Surrogate-model predictions

[ML-r2SCAN+rVV10] Immm V3B4(001) on I-42d CuGaS2(110) (remark: this method failed a lab check: work of separation): work of separation = 2.51 J/m²
[ML-r2SCAN+rVV10] monoclinic ZrTe3(001) on top of hexagonal CaIn2P2(10-10) (remark: this method failed a lab check: work of separation): work of separation = 0.52 J/m²
[ML-r2SCAN+rVV10] monoclinic Ti8Se3(001) on top of cubic FeCo(110): work of separation = 3.69 J/m²
[ML-r2SCAN+rVV10] hcp Er(0001) on top of B2 TbMg(110): work of separation = 2.1 J/m²
[ML-r2SCAN+rVV10] orthorhombic Nb2B3(010) on top of rutile RuO2(101): work of separation = 4.33 J/m²
[ML-r2SCAN+rVV10] Pm-3m Ni3Ge(110) on I-43d Cu15Si4(110): work of separation = 4.36 J/m²
[ML-r2SCAN+rVV10] wolframite InNbO4(110) on top of orthorhombic Rh2O3(001): work of separation = 1.59 J/m²
[ML-r2SCAN+rVV10] CuAu(101)/antifluorite-type Li2O(111) (remark: this method failed a lab check: a work of adhesion's change between two substrates): work of separation = 0.68 J/m²
[ML-r2SCAN+rVV10] monoclinic Nb6C5(110) on top of orthorhombic ScAlN2(100) [wurtzite (11-20)] (remark: this method failed a lab check: work of separation): work of separation = 2.11 J/m²
[ML-r2SCAN+rVV10] α-Pt2Si(100) on top of fcc Pt(100): work of separation = 3.79 J/m²
[ML-r2SCAN+rVV10] Hf(0001)/Si3N4(0001) (β-silicon nitride type) (remark: this method failed its lab check): work of separation = 3.56 J/m²
[ML-r2SCAN+rVV10] cubic FeNi3(111) on top of rhombohedral NiTiO3(0001) (remark: this method failed a lab check: work of separation): work of separation = 0.96 J/m²